* BaPt3Ga2 [Pnma, no. 62]: ML-r2SCAN predicted band gap E_g 0.00 eV
* GeRhIrIn [F-43m, no. 216]: ML-r2SCAN plasma frequency 5.20 eV
* non-crystalline lanthanum-niobium-nitrogen (29 at.% La, 11 at.% Nb and 60 at.% N): ML-r2SCAN (remark: a learned potential made the glass) formation energy -1.58 eV/atom
* a-Sn0.16Ge0.18Te0.44S0.22: ML-r2SCAN with HSE06's shift (remark: a learned potential made the glass; this method failed a lab check) predicted optical band gap E_g from the Tauc plot 0.56 eV